Surrogate-model predictions for possibly hypothetical materials:

Calculations on monoclinic Li4P2O8·4H2O (P21/c) with ML-DFT-HSE06 yield an estimated VBM–CBM gap of 6.48 eV. With ML-r2SCAN+rVV10 with HSE06 band edges, we obtain for 1L-TiS3 in contact with TiS2 (remark: this method failed a lab check) an electron Schottky barrier of 0.88 eV. Calculations on a (0001) slab of trigonal Th2Mn4GeMoH2 (P-3m1) with ML-r2SCAN+D4 yield a surface formation energy of 1.56 J/m^2. With ML-r2SCAN+rVV10, we obtain for the Ta5Ge3(101) [I4/mcm]/CuAlS2(110) [I-42d] interface, fit 2 (remark: this method failed a lab check) a work of separation (WoS) of 2.01 J/m^2. With ML-DFT-r2SCAN, we obtain for glassy Si20.5Y18.9O43N17.6 (remark: a learned potential made the glass) a formation energy per atom of -2.78 eV per atom. With ML-RPBE, we obtain for a (010) slab of orthorhombic Ta6PdSb (Cmcm) an E_ads(H) from RPBE of -0.19 eV. With ML-r2SCAN+rVV10, we obtain for the MnIr(110) [P4/mmm]/GaN(10-10) [P63mc] interface (remark: this method failed a lab check) a work of separation (WoS) of 2.66 J/m^2. With ML-r2SCAN+rVV10 with HSE06 band edges, we obtain for P on S's site in KDyS2 (R-3m) (remark: further charges may be stable; 4f levels left out) a transition level ε(0/-1) measured from the VBM of 1.29 eV. Calculations on the Sb(0001)–calcite-type MgCO3(10−14) interface with ML-r2SCAN+rVV10 with HSE06 band edges yield an electron Schottky barrier of 2.97 eV. With ML-r2SCAN with HSE06's shift, we obtain for a-Hf52S48 (remark: a learned potential made the glass; this method failed a lab check) an estimated Tauc gap energy E_T of 3.04 eV. Calculations on tetragonal Mg2Fe2O5 (P42/mnm) with ML-r2SCANh yield a ΔE_f of -2.30 eV per atom. With ML-DFT-r2SCAN, we obtain for monoclinic Ca2LaPaN4 (P2/m) an effective mass of holes of 1.05 mₑ. Calculations on triclinic CdSiBi2PtO8 (P-1) with ML-DFT-r2SCAN yield an electronic dielectric constant of 5.41. With ML-DFT-r2SCAN, we obtain for orthorhombic AgBiSeF2 (Cmcm) an electron effective mass m* of 0.46 mₑ. Calculations on a (20-25) slab of rhombohedral Be4Os (R-3m) with ML-DFT-r2SCAN yield a surface formation energy of 2.24 J/m^2. Calculations on a (001) slab of monoclinic CsCrP2O7 (P21/c) (from the bulk band edges) with ML-DFT-HSE06 yield a valence band maximum below the vacuum level of 7.98 eV.